Rough figures, taken from calculations and perturbed at random

Compound, Space group, System, Method, Remark, Result
InGaZnO4, P2/m, "Al on Zn's site next to F on O's site, an ordered alloy", approximate HSE06, -, pairing energy (positive if bound) for (Al_Zn–F_O)⁺² formed from Al_Zn⁺¹ + F_O⁺¹ -0.36 eV
4H-SiC, -, Al_Si-Hᵢ associate, approximate HSE06, -, pairing energy (positive if bound) for (Al_Si–Hᵢ)⁰ formed from Al_Si⁻¹ + Hᵢ⁺¹ 0.93 eV
MgO, -, Na_Mg-V_O associate, approximate HSE06, -, pairing energy (positive if bound) for (Na_Mg–V_O)⁻¹ formed from Na_Mg⁻¹ + V_O⁰ -0.31 eV
ordered Hf₀.₅Zr₀.₅O₂, "Pc, #7", "Si_Hf-V_Zr associate, chemically ordered alloy", approximate HSE06, Si_Hf–v_Zr(0) can rearrange into a lower defect; the host may rearrange around Si_Hf–v_Zr(0); Si_Hf–v_Zr can rearrange into a lower defect; v_Zr(0) can rearrange into a lower defect; the host may rearrange around v_Zr(0); v_Zr can rearrange into a lower defect, pairing energy (positive if bound) for (Si_Hf–V_Zr)⁰ formed from Si_Hf⁰ + V_Zr⁰ 1.01 eV
h-BN, -, B_N-V_N associate, approximate HSE06, B_N–v_N(-2) has rearranged away from the named sites, pairing energy (positive if bound) for (B_N–V_N)⁻² formed from B_N⁻¹ + V_N⁻¹ 1 eV
CdTe, -, Cl_Te-Ga_Cd associate, approximate HSE06, -, pairing energy (positive if bound) for (Cl_Te–Ga_Cd)⁰ formed from Cl_Te⁺¹ + Ga_Cd⁺¹ + 2 e⁻ 0.61 eV
hexagonal La2O3, P-3m1, N on O's site next to Sr on La's site, approximate HSE06, the host may rearrange around N_O–Sr_La(+1); the host may rearrange around N_O(+2), pairing energy (positive if bound) for (N_O–Sr_La)⁺¹ formed from N_O⁺² + Sr_La⁻¹ 0.56 eV
wurtzite GaN, P63mc, Ca on Ga's site next to P on N's site, approximate HSE06, Ca_Ga–P_N can rearrange into a lower defect, pairing energy (positive if bound) for (Ca_Ga–P_N)⁰ formed from Ca_Ga⁰ + P_N⁰ 0.27 eV
GaAs, -, Si_Ga-Sn_Ga associate, approximate HSE06, -, "pairing energy (positive if bound) for n-type limit, E_F = E_c -0.07 eV"
HfO2, Pca21, Zr on Hf's site next to a vacancy of O, approximate HSE06, -, pairing energy (positive if bound) for (Zr_Hf–V_O)⁻¹ formed from Zr_Hf⁰ + V_O⁻¹ 0.25 eV
diamond-cubic Ge, Fd-3m, Bi on Ge's site next to a vacancy of Ge, approximate HSE06, -, pairing energy (positive if bound) for (Bi_Ge–V_Ge)⁰ formed from Bi_Ge⁺¹ + V_Ge⁻¹ 1.41 eV
rutile SnO2, P42/mnm, vacancy of O next to a vacancy of O, approximate HSE06, -, "pairing energy (positive if bound) for n-type limit, E_F = E_c 0.83 eV"
rutile GeO₂, -, Al_Ge-Ga_Ge associate, approximate HSE06, -, pairing energy (positive if bound) for (Al_Ge–Ga_Ge)⁻² formed from Al_Ge⁻¹ + Ga_Ge⁻¹ -0.4 eV
beta-Ga2O3, C2/m, Ca on Ga's site next to N on O's site, approximate HSE06, -, pairing energy (positive if bound) for (Ca_Ga–N_O)⁺³ formed from Ca_Ga⁻¹ + N_O⁺⁴ 1.47 eV
diamond (C), -, As_C-B_C associate, approximate HSE06, -, pairing energy (positive if bound) for (As_C–B_C)⁰ formed from As_C⁺¹ + B_C⁻¹ 1.33 eV
InP, -, Cd_In-S_P associate, approximate HSE06, -, pairing energy (positive if bound) for (Cd_In–S_P)⁰ formed from Cd_In⁻¹ + S_P⁺¹ 0.45 eV